# Machine-learning estimates for real and hypothetical materials

| formula | functional | remark | estimated optical band gap (Tauc) [eV] |
|---|---|---|---|
| melt-quenched amorphous Se0.5As0.33In0.17 | ML-r2SCAN with HSE06's shift | a learned potential made the glass; this method failed a lab check | 1.31 |
| melt-quenched amorphous Se0.36Sn0.24Te0.21Ge0.19 | ML-r2SCAN with HSE06's shift | a learned potential made the glass; this method failed a lab check | 0.79 |